# Machine-learning estimates for known or invented materials

Formula; Symmetry; Case; Method; Remark; Result
Y5Sn4Mo8W; I4/mmm, #139; -; ML-r²SCAN; -; ε″ (interband, 5 eV) 10.2
Rh2Sn/GaN(10-10); -; -; ML-r²SCAN with HSE06 band edges; this method failed a lab check; Schottky barrier to the valence band 1.71 eV
C2PdAt6; P2_1/c, #14; -; ML-r²SCAN + SOC; -; linear spin-splitting coefficient for holes 0.0000 eV Å
C8H16Zn5Sn; C2/c, #15; -; ML-r²SCAN+rVV10 shifted to the HSE06 gap; -; predicted E_onset − E_g 0.111 eV
Zr3Co8Al; R3; -; ML-r²SCAN; -; volume dependence of the magnetic moment, ∂ln m/∂ln V 1.74
AgCdGaS3; P3m1; at 300 K; ML-r²SCAN; -; Λ_median of heat-carrying phonons 10.2 nm
MgZn4Sn2RuRh8; P3m1, #156; -; ML-r²SCAN; -; ε″ (interband, 1 eV) 39.2
TiGaGe; Cmcm; -; ML-r²SCAN; -; elastic stiffness constant C12 74 GPa
DyMoO4F; R-3, #148; -; ML-r²SCAN; -; electron polaron effective mass 12.3 m_0
copper chromate; C2/c, #15; (1 1 0)-oriented surface, from the bulk band edges; ML-HSE; -; electron affinity χ 6.27 eV
BiPt6O8; Pm-3; -; ML-r²SCAN; -; zero-point energy correction 60.3 meV atom⁻¹
TiAu2Zn4; Cmmm, #65; -; ML-r²SCAN; probably metallic, and in good metals electrons carry most of the heat; minimum lattice thermal conductivity 0.674 W/m-K
zirconium silicon lanthanum oxynitride glass (Zr0.41Si0.37La0.22O1.672N0.145); -; -; ML-r²SCAN with HSE06's shift; "a learned potential made the glass; this method failed a lab check"; RI at 633 nm 1.968
Zn2FeWO6; P1; at 300 K; ML-r²SCAN; -; lattice component of thermal conductivity (κ_l) 3.03 W/m-K
Rb2Cu2PtSe4; Fmmm, #69; -; ML-r²SCAN + SOC; -; spin-splitting parameter α of the conduction band 0.0000 eV Å
La3Dy2Bi3O12; P-1, #2; -; ML-HSE; -; normal-incidence reflectivity from ε_∞ 0.124
Li2TaSbO6; R-3; -; ML-r²SCAN; -; atomisation energy per atom including spin-orbit effects 5.39 eV atom⁻¹
C4H12N2O10Te2V2; P2_1/c, #14; -; ML-r²SCAN+rVV10 shifted to the HSE06 gap; -; α_dir(589 nm) 0.0 per μm
Sc2Mn3Ni; C2/m; -; ML-r²SCAN; -; ε″ (interband, 5 eV) 7.26
La6CoPtIn2; Fm-3m, #225; -; ML-r²SCAN; -; ε″ (interband, 0.75 eV) 42.3
HfMg2; I4/mmm; -; ML-r²SCAN; -; real part of the dielectric constant at a wavelength of 633 nm -2.3
Sr5Pt2Au; I4/mcm, #140; -; ML-r²SCAN; -; heat of formation with spin-orbit effects included -0.72 eV atom⁻¹
ZrNbCu; Pnma, #62; -; ML-r²SCAN; -; average phonon frequency 151 cm-1
TbFeW2O8; P-1; -; ML-r²SCAN; -; polaron effective mass m_p* (holes) 7.8 m_0